Properties predicted by machine learning for materials that may not exist (not calculations).

crystal  theory  remark  result
tetragonal Ba₄As₂O (001)/rhombohedral RbPrSe₂ (101̄1) stack  ML-r2SCAN+rVV10 with HSE06 band edges  4f levels left out  barrier height for holes going from Ba₄As₂O to RbPrSe₂ 1.75 eV
orthorhombic HfGeTe₄ (010)/orthorhombic KO (110) stack, coincidence cell 2  ML-r2SCAN+rVV10 with HSE06 band edges  -  barrier height for holes going from HfGeTe₄ to KO 0.82 eV